Neither calculated nor measured, every value below is a machine-learned model's estimate of what the named method would find. Some random noise has been added.

We report the ML-estimated r2SCAN relaxed adhesion energy (work per area to split the interface, minimized over which surface keeps the impurity) for an overlayer of Bi(0001) on Ti2N(111) (anti-rutile structure) with O at 0.38 monolayer coverage at the buried interface (remark: not checked against measurements) as 0.5 J/m².
Entry for the interface between Zr(0001) and Hf-ended HfB2(0001) (aluminium diboride structure) containing Ti impurities at 6.7e14 cm⁻² (remark: not checked against measurements): ML-estimated r2SCAN impurity-modified work of separation = 4.3 J/m².
Applied to CuAu(101) on YB6(111) (calcium hexaboride structure) with Cl at 3.5 atoms per nm² trapped beneath the film (remark: not checked against measurements), ML-estimated r2SCAN gives the impurity-modified work of separation as 0.2 J/m².
With exchange and correlation described by ML-estimated r2SCAN+rVV10, the impurity-modified work of separation for the Ga(010)/SiC(11-20) (4H structure) junction incorporating 10.3 atoms of H per square nanometre (remark: this method failed its lab check) is about 1.4 J/m2.
The ML-estimated r2SCAN+rVV10 functional places the relaxed separation work for the Ag(111)/Mo-ended A15-type Mo3Si(001) interface after the addition of 6.3 atoms/nm² of H (remark: this method has passed no lab check, and failed one on pairs that react) at about 1.83 J/m2.
